Approximate values: calculated results with some random noise added.

With exchange and correlation described by approximate r²SCAN, the transition level above valence band (-2/-4) for C on Si's site next to Mg on Si's site in β-Si3N4 (P63/m) (remark: some electrons of C_Si–Mg_Si(-4) may be the host's own; C_Si–Mg_Si(-4) may not be converged) is about 4.8 eV.
If you need the transition level above valence band (-1/-2) for B on Si's site next to B on Si's site in 4H-SiC (P63mc), approximate HSE gives about 0.98 eV.
We report the approximate PBE0 transition level above valence band (-1/-2) for the complex formed by an iron substitutional on gallium and a beryllium substitutional on gallium (Fe_Ga–Be_Ga) in β-Ga2O3 as 4.8 eV.
Evaluating the transition level above valence band (+1/0) for the complex formed by phosphorus on a lattice site and gold on a lattice site (P_Si–Au_Si) in diamond cubic Si (Fd-3m) with approximate r²SCAN gives about 0.2 eV.
Based on approximate HSE, the transition level above valence band (+1/-1) for an oxygen substitutional on nitrogen (O_N) in β-Si3N4 (remark: the host may rearrange around O_N(-1)) is estimated at 3.33 eV.
In this work, the transition level above valence band (+1/0) for the complex formed by hydrogen in an interstitial position and selenium on a lattice site (H_i–Se_Si) in diamond cubic Si at the approximate r²SCAN level is 1.0 eV.
For the transition level above valence band (0/-1) of Hf on Y's site next to Si on Y's site in cubic Y2O3 (Ia-3), approximate HSE yields 5.5 eV.
Approximate PBE0 | Mo on In's site next to Sn on In's site in bixbyite In2O3 (Ia-3) (remark: at or just beyond a band edge in HSE06) | transition level above valence band (+2/+1) | 2.8 eV
The value we adopt for the approximate r²SCAN transition level above valence band (+1/0) of a vanadium substitutional on silicon in 4H-SiC is about 1.15 eV.
For the transition level above valence band (-1/-2) of the complex formed by a germanium substitutional on silicon and a carbon substitutional on oxygen (Ge_Si–C_O) in low quartz (SiO2) (remark: C_O–Ge_Si can rearrange into a lower defect), approximate r²SCAN yields about 4.76 eV.
This section concerns the complex formed by a tantalum substitutional on hafnium and a nitrogen substitutional on oxygen (Ta_Hf–N_O) in HfZrO4 (hafnium zirconium oxide) (Pc, ordered alloy phase), whose transition level above valence band (+2/0) in approximate HSE is about 1.3 eV.
The approximate r²SCAN result for the transition level above valence band (0/-1) of the complex formed by nitrogen on the boron site and nitrogen on the boron site (N_B–N_B) in h-BN (P63/mmc) (remark: the host may rearrange around N_B–N_B(-1)) is about 3.56 eV.
